Machine-learning estimates, not calculations

Formula & Functional & Remark & Result \\
\hline
Pd(001) on Sn-ended SrSnO3(010) (orthorhombic perovskite structure) & estimated r2SCAN+rVV10 & this method failed a lab check: a work of adhesion's change between two substrates & ideal work of separation (W_sep) 1.87 J/m2 \\
hexagonal AlB₂ (0001) grown on SiC (111)A [F4̄3m] & estimated r2SCAN+rVV10 & this method failed a lab check: work of separation & separation work 4.46 J/m2 \\
P63/mmc RhTe(10-10) on Fm-3m GeTe(100) & estimated r2SCAN+rVV10 & this method failed a lab check: work of separation & separation work 0.35 J/m2 \\
Al (001) deposited on Pd₂Si (101̄1) (Fe2P type) & estimated r2SCAN+rVV10 & this method has passed no lab check, and failed one on pairs that react & ideal work of separation (W_sep) 2.78 J/m2 \\
Mn5Si3-type Y₅Si₃ (101̄0) grown on tetragonal TaP (001) & estimated r2SCAN+rVV10 & - & separation work 3.49 J/m2 \\
P4/mmm MnPt(101) on I4/mmm ZrAl3(001) & estimated r2SCAN+rVV10 & - & separation work 3.45 J/m2 \\
RuAl (110) deposited on LaInO₃ (001) (orthorhombic perovskite type) & estimated r2SCAN+rVV10 & this method failed a lab check: a work of adhesion's change between two substrates & ideal work of separation (W_sep) 2.22 J/m2 \\
C2/m Ni3Sn4(001) on Pm-3m ErMg(110) & estimated r2SCAN+rVV10 & - & separation work 2.54 J/m2 \\
C40 NbGe₂ (0001) grown on L12 ThRh₃ (111) & estimated r2SCAN+rVV10 & - & separation work 3.81 J/m2 \\
Fe (110) deposited on TaSi₂ (112̄1) (C40 type) & estimated r2SCAN+rVV10 & this method has passed no lab check, and failed one on pairs that react & ideal work of separation (W_sep) 4.14 J/m2 \\
P4/nmm InBi(102) on I-4 Ti3Ge(101) & estimated r2SCAN+rVV10 & - & separation work 2.12 J/m2 \\
tetragonal Ni₃P (100) grown on trigonal Mg₃Nb₆O₁₁ (011̄2) & estimated r2SCAN+rVV10 & this method failed a lab check: work of separation & separation work 2.05 J/m2 \\
TiO₂ (110) [P4₂/mnm] grown on rhombohedral RbTmO₂ (0001) & estimated r2SCAN+rVV10 & - & separation work 0.52 J/m2 \\
P63/mmc Zr(10-11) on Fm-3m NaCl(110) & estimated r2SCAN+rVV10 & this method failed a lab check: work of separation & separation work 0.79 J/m2 \\
TaN (101̄1) [P6̄m2] grown on rhombohedral PdCoO₂ (011̄2) & estimated r2SCAN+rVV10 & - & separation work 3.9 J/m2 \\
P4/nmm LaOF(100) on Pmc21 AlInN2(100) [wurtzite (11-20)] & estimated r2SCAN+rVV10 & - & separation work 1.53 J/m2 \\
I4/m Ti5Se4(110) on P4/mbm Hf3Si2(100) & estimated r2SCAN+rVV10 & - & separation work 2.74 J/m2 \\
cubic ScAuSn (100) grown on half-Heusler ZrCoBi (110) & estimated r2SCAN+rVV10 & - & separation work 1.91 J/m2 \\
cubic TiRu (110) grown on rhombohedral HgIn (011̄2) & estimated r2SCAN+rVV10 & - & separation work 2.68 J/m2 \\
hexagonal TaB₂ (101̄1) grown on cubic GaSb (111)B & estimated r2SCAN+rVV10 & this method failed a lab check: work of separation & separation work 1.27 J/m2 \\
NaTl-type LiGa (110) grown on tetragonal NbPd₃ (101) & estimated r2SCAN+rVV10 & - & separation work 3.03 J/m2 \\
C15 LuIr₂ (111) grown on cubic LuS (100) & estimated r2SCAN+rVV10 & - & separation work 2.99 J/m2 \\
C2/c SrGa4O7(110) on Fm-3m BaO(100) & estimated r2SCAN+rVV10 & - & separation work 1.4 J/m2 \\
AlB2-type YSi₂ (101̄1) grown on δ-Ni₂Si (100) & estimated r2SCAN+rVV10 & - & separation work 3.01 J/m2 \\
Pm-3m NdZn(110) on Ibam Ti6Ge5(110) & estimated r2SCAN+rVV10 & - & separation work 2.52 J/m2 \\
cubic LaSe (100) grown on tetragonal ZnGa₂Te₄ (100) & estimated r2SCAN+rVV10 & this method failed a lab check: work of separation & separation work 0.91 J/m2 \\
hexagonal HfB₂ (101̄1) grown on zinc-blende AlSb (110) & estimated r2SCAN+rVV10 & this method failed a lab check: work of separation & separation work 1.77 J/m2 \\
I-42m Cu2CdGeTe4(001) on Fm-3m K2S(111) & estimated r2SCAN+rVV10 & - & separation work 0.44 J/m2 \\
orthorhombic Y₄C₅ (110) grown on trigonal CaCd₂As₂ (0001) & estimated r2SCAN+rVV10 & this method failed a lab check: work of separation & separation work 1.21 J/m2 \\
Pnma Ba3GeO(010) on P-43m Cu3TaS4(100) & estimated r2SCAN+rVV10 & - & separation work 1.54 J/m2 \\
Y(0001) on K-ended KMgF3(001) (cubic perovskite structure) & estimated r2SCAN+rVV10 & this method failed a lab check: a work of adhesion's change between two substrates & ideal work of separation (W_sep) 0.47 J/m2 \\
pyrite-type RuTe₂ (100) grown on cubic LiBr (110) & estimated r2SCAN+rVV10 & - & separation work 0.31 J/m2 \\